Estimated by a model fitted to DFT

crystal; method; remark; work of separation [J/m²]
ZrNi3(0001) on a KCuO2(110) substrate; ML-r2SCAN+rVV10; this method failed a lab check: work of separation; 2.39
InGaSb2(100) [zincblende (110)] on a MgSe2(110) substrate; ML-r2SCAN+rVV10; -; 0.92
P4/nmm TaMoN(001) on P21/m HfTe3(001); ML-r2SCAN+rVV10; -; 1.4
Fm-3m Ir2P(100) on Im-3m Nb(110); ML-r2SCAN+rVV10; -; 6.7
I4/mcm W2B(211) on Fm-3m ThN(100); ML-r2SCAN+rVV10; -; 2.89
TaN(10-10) (P-6m2) on a Cs(111) substrate; ML-r2SCAN+rVV10; -; 0.9
Pt2Ge3(001) on a RbCl(100) substrate; ML-r2SCAN+rVV10; this method failed a lab check: work of separation; 0.28
Fd-3m TiW(110) [bcc (110)] on Pnma TiB(001); ML-r2SCAN+rVV10; -; 4.83